Rough figures, taken from calculations and perturbed at random

cubic BAs, complex formed by a B-site vacancy and Si on the B site | approximate HSE06 | transition level above valence band (0/-1): 0.57 eV